{"formula": "tetragonal Al4Cu9Ba", "sg": "I4/mcm, No. 140", "xc": "ML-DFT (r2SCAN)", "ħω_p [eV]": 4.0}
{"formula": "monoclinic NdRb5O", "sg": "C2/c, No. 15", "xc": "ML-DFT (r2SCAN)", "ħω_p [eV]": 2.1}
{"formula": "K2Ir3Ge3", "sg": "P3", "xc": "ML-DFT (r2SCAN)", "ħω_p [eV]": 2.1}
{"formula": "tetragonal AuIr2Cu2", "sg": "P4/mbm, No. 127", "xc": "ML-DFT (r2SCAN)", "ħω_p [eV]": 4.3}
{"formula": "Sr21La3InAg7Pd4", "sg": "Pmn21", "xc": "ML-DFT (r2SCAN)", "ħω_p [eV]": 1.4}
{"formula": "tetragonal Zn5Mg4Sc", "sg": "P4/mmm, No. 123", "xc": "ML-DFT (r2SCAN)", "ħω_p [eV]": 6.1}
{"formula": "tetragonal GaAg3Pd4", "sg": "I4/mmm, No. 139", "xc": "ML-DFT (r2SCAN)", "ħω_p [eV]": 5.4}
{"formula": "tetragonal Sc2Cu2PtPdTi2", "sg": "P-4m2, No. 115", "xc": "ML-DFT (r2SCAN)", "ħω_p [eV]": 3.4}
{"formula": "La12MgGe5", "sg": "Immm", "xc": "ML-DFT (r2SCAN)", "ħω_p [eV]": 1.4}
{"formula": "tetragonal NiMnYP2", "sg": "I-4m2, No. 119", "xc": "ML-DFT (r2SCAN)", "ħω_p [eV]": 3.0}
{"formula": "monoclinic Cu3LaGe2", "sg": "C2/m, No. 12", "xc": "ML-DFT (r2SCAN)", "ħω_p [eV]": 3.7}
{"formula": "ScHfPdPt", "sg": "F-43m", "xc": "ML-DFT (r2SCAN)", "ħω_p [eV]": 6.0}
{"formula": "orthorhombic Zn3Au2Ba8", "sg": "Cmmm, No. 65", "xc": "ML-DFT (r2SCAN)", "ħω_p [eV]": 2.0}
{"formula": "monoclinic Re2SbO6", "sg": "C2/c, No. 15", "xc": "ML-DFT (r2SCAN)", "ħω_p [eV]": 2.3}
{"formula": "trigonal Co18Fe3MnTi2", "sg": "P-3m1, No. 164", "xc": "ML-DFT (r2SCAN)", "ħω_p [eV]": 3.7}
{"formula": "orthorhombic PtSr2Sb3", "sg": "Fmmm, No. 69", "xc": "ML-r2SCAN+rVV10", "ħω_p [eV]": 2.8}
{"formula": "SrCuPdS4", "sg": "Pmmm", "xc": "ML-DFT (r2SCAN)", "ħω_p [eV]": 2.3}
{"formula": "monoclinic NiFe3As4", "sg": "Pm, No. 6", "xc": "ML-DFT (r2SCAN)", "ħω_p [eV]": 2.1}
{"formula": "tetragonal Al2LuSi2", "sg": "I4/mmm, No. 139", "xc": "ML-DFT (r2SCAN)", "ħω_p [eV]": 5.5}
{"formula": "orthorhombic AlCo12B5", "sg": "Immm, No. 71", "xc": "ML-DFT (r2SCAN)", "ħω_p [eV]": 2.5}
{"formula": "tetragonal PdWTi2", "sg": "P4/mmm, No. 123", "xc": "ML-DFT (r2SCAN)", "ħω_p [eV]": 4.5}
{"formula": "tetragonal Pt2FeTi8Sc", "sg": "P4/mmm, No. 123", "xc": "ML-DFT (r2SCAN)", "ħω_p [eV]": 3.0}
{"formula": "orthorhombic Mn3GeC", "sg": "Cmcm, No. 63", "xc": "ML-DFT (r2SCAN)", "r2SCAN plasma frequency [eV]": 2.6}
{"formula": "monoclinic Au5Rh3Ba16", "sg": "Cm, No. 8", "xc": "ML-DFT (r2SCAN)", "ħω_p [eV]": 1.4}